# Machine-learning estimates (not first-principles results)

Crystal & Symmetry & Theory & Remark & Result \\
\hline
Al3Tl/a-Al2O3, with 4.5 interfacial O atoms per nm² & - & ML-DFT (r2SCAN) & a learned potential made the glass; this method failed a lab check & effective work function 3.65 eV \\
Y6PdZn5 (011) & Immm & ML-DFT (r2SCAN) & - & surface formation energy 1.27 J/m^2 \\
Ca2La2O5 & P4/mmm & ML-DFT (r2SCAN) & - & formation energy -3.24 eV/atom \\
Si0.09375Ge0.90625/Al0.1875Ga0.8125As heterojunction on a (001) Si0.5Ge0.5 substrate & - & ML-HSE06 with spin–orbit coupling & this method failed a lab check & conduction band offset E_c(second layer) − E_c(first layer) 0.04 eV \\